These calculated values have been blurred a little, so none is exact

Q: What does approximate r2SCAN give for mobile interstitial Ge with charge 0 in SnO [P4/nmm] (tetragonal)?
A: The diffusion barrier (within the (0 0 1) plane) is 0.81 eV.

Task: estimate the approximate r2SCAN result for the interstitial F atom [-1] in zinc-blende ZnS.
Answer: migration enthalpy (in all three dimensions) 0.96 eV

Task: estimate the approximate r2SCAN result for Ni-site Sn with an adjacent Ni vacancy in Ni (fcc).
Answer: long-range migration barrier (in all three dimensions) 1.29 eV

Task: estimate the approximate HSE06 result for Ti_i in charge state 0 in diamond.
Answer: diffusion barrier (in all three dimensions) 1.38 eV

Q: What does approximate HSE06 give for Ti atom at an interstitial site, q = +2 in WS2 [P63/mmc] (bulk 2H, unpaired electrons: 2) (remark: r2SCAN's barrier changed by -0.15 eV from the smaller supercell to the larger, so it may not be converged in the cell's size)?
A: The energy barrier for diffusion (excluding formation) (within the (0 0 1) plane) is 0.56 eV.